Rough figures, taken from calculations and perturbed at random

crystal, symmetry, system, method, remark, result
cubic diamond (C), -, beryllium substituting for carbon, approximate HSE06, -, transition level for +1/0 relative to the VBM 0.02 eV
bulk hexagonal BN, -, nearest-neighbor pair of substitutional O on the N sublattice and N in place of one B atom, approximate HSE06, the host may rearrange around N_B(-1), energy released by the reaction N_B(-1) + O_N(0) → N_B–O_N(-1) 4.17 eV
MgO, Fm-3m, Ga on Mg's site next to N on O's site, approximate HSE06, -, defect-pair binding energy for Ga_Mg(+1) + N_O(0) → Ga_Mg–N_O(+1) -0.02 eV
HfZrO4, Pc, "yttrium at a hafnium site, an ordered alloy", approximate HSE06, the host may rearrange around Y_Hf(+1), E_C − ε(+1/0) 5.33 eV
monoclinic HfO2, -, La in place of one Hf atom next to a H interstitial, approximate HSE06, -, ε(+1/0) referenced to the valence band edge 0.25 eV
monoclinic ZrO2, P21/c, H interstitial and the Sc-on-Zr substitution side by side, approximate HSE06, -, 0/-2 charge-state transition energy above the VBM 4.74 eV
beta-Ga2O3, C2/m, one S atom in place of a host O atom and the Ti_Ga substitutional defect side by side, approximate HSE06, S_O–Ti_Ga(+5) may not be converged; S_O(+4) may not be converged; the host may rearrange around S_O(+4), binding energy associated with S_O(+4) + Ti_Ga(+1) → S_O–Ti_Ga(+5) -1.4 eV
diamond-cubic Ge, Fd-3m, V_Ge defect directly beside the Si-on-Ge substitution, approximate HSE06, -, energy of the -2/-3 transition below the conduction band bottom 0.44 eV
alpha-Al2O3, -, complex of an Y atom occupying an Al site and a H_i interstitial, approximate HSE06, -, transition level below conduction band (+1/-1) 2.44 eV
4H-SiC, -, first-neighbour pair formed by Ge occupying one Si site and Sc on the Si sublattice, approximate HSE06, at or just beyond a band edge in HSE06, E(+1/0) − E_VBM 0.27 eV
InP, F-43m, "interstitial Au atoms with charge +1, zinc-blende", approximate r2SCAN, -, activation energy for migration (in all three dimensions) 1.03 eV
rutile TiO2, P42/mnm, Nb on Ti's site, approximate HSE06, sensitive to the host's soft mode, transition level above valence band (+1/0) 3.54 eV
diamond cubic Si, Fd-3m, first-neighbour pair formed by interstitial Ni and the As_Si substitutional defect, approximate HSE06, As_Si–Ni_i(0) is lower with its parts further apart, equilibrium binding energy at the conduction band's bottom 0.14 eV
zinc-blende SiGe, F-43m, "C on Si's site next to P on Ge's site, an ordered alloy", approximate HSE06, C_Si–P_Ge(+1) can rearrange into a lower defect; C_Si(0) can rearrange into a lower defect, binding energy (positive if they attract) (C_Si(0) + P_Ge(+1) → C_Si–P_Ge(+1)) -0.81 eV
wurtzite GaN, -, arsenic on the nitrogen site next to a phosphorus atom occupying a nitrogen site, approximate HSE06, -, binding energy in the neutral charge state -0.36 eV
YOF, R-3m, "B migration by the interstitial mechanism, rhombohedral, charge +3", approximate r2SCAN, "In r2SCAN a form with the displaced host atom further from the guest, or the host further rearranged, lies up to 0.2 eV below the lowest compact form; In r2SCAN the search met a form with two or more host atoms on other elements' sites, 1.2 eV under the path's top", long-range migration barrier (within the (0 0 1) plane) 0.58 eV
rutile SnO2, -, Ga replacing a Sn atom next to substitutional N on the O sublattice, approximate HSE06, Ga_Sn–N_O(+3) has rearranged away from the named sites, distance of the +3/-1 level below the conduction band 1.17 eV
InGaZnO4, P2/m, "complex of N substituting for O and a Ga vacancy, an ordered alloy", approximate HSE06, the host may rearrange around N_O–v_Ga(0), ε(0/-3) referenced to the valence band edge 2.27 eV
wurtzite AlN, P63mc, Hf replacing an Al atom next to a vacant Al site, approximate HSE06, v_Al can rearrange into a lower defect, Fermi-level-dependent binding energy at mid-gap 2.45 eV
rhombohedral perovskite LaAlO3, -, N on O's site next to interstitial H, approximate HSE06, -, position of the 0/-2 level above the VBM 4.89 eV
tetragonal SrTiO3, -, Nb_Ti-Sc_Ti complex, approximate HSE06, "sensitive to the host's soft mode; the perfect host can distort, which the reference lacks", binding energy (positive if they attract) (between neutral defects) 2.58 eV
GaAs, -, "diffusing Ru interstitials in charge state +2, zinc-blende", approximate r2SCAN, "At the highest saddle the closed shell isn't the lowest electronic state; If the spin changes on the way, to 2 unpaired electrons, the barrier in r2SCAN in the smaller cell could be as low as 1.29 eV; If the spin changes on the way, to 4 unpaired electrons, the barrier in r2SCAN in the smaller cell could be as low as 1.36 eV", migration barrier (in all three dimensions) 1.71 eV
2H-WSe2, -, Re atom occupying a W site next to a missing W atom, approximate HSE06, the donor level of Re_W is probably too deep, binding energy with the Fermi level at the valence band's top 0.12 eV
Co, P63/mmc, "Co-site Pd with an adjacent Co vacancy, hcp", approximate r2SCAN, -, migration energy (in all three dimensions) 0.78 eV
alpha-quartz SiO2, P3221, vacant O site with P at a site normally held by Si as its nearest neighbour, approximate HSE06, -, fixed-charge binding energy for P_Si(-1) + v_O(0) → P_Si–v_O(-1) 0.64 eV
ZnSe, F-43m, "Br on interstitial sites [+1], zinc-blende", approximate r2SCAN, -, hopping barrier for long-range diffusion (in all three dimensions) 0.92 eV
wurtzite ZnO, -, Ga on Zn's site next to S on O's site, approximate HSE06, -, "binding energy, neutral complex from neutral partners -0.19 eV"
bixbyite Y2O3, -, one H atom in an interstitial position next to one H atom in an interstitial position, approximate HSE06, -, +2/0 ionization level above the VBM 3.07 eV
quartz-type GeO2, -, V_Ge-H_i complex, approximate HSE06, v_Ge–H_i(+1) can rearrange into a lower defect; v_Ge–H_i can rearrange into a lower defect, position of the +1/0 level above the VBM 2.19 eV
ZnTe, -, "0 state of Si atom at an interstitial site, zinc-blende", approximate r2SCAN, -, diffusion barrier (in all three dimensions) 0.76 eV
cuprite Cu2O, -, V_Cu vacancy beside substitutional nitrogen on the oxygen sublattice, approximate HSE06, -, binding energy for E_F pinned at the conduction band's bottom -1.48 eV
bixbyite In2O3, -, Hf_In-V_In pair, approximate HSE06, the host may rearrange around Hf_In–v_In(+1), binding energy (positive if they attract) (Hf_In(+1) + v_In(0) → Hf_In–v_In(+1)) 1 eV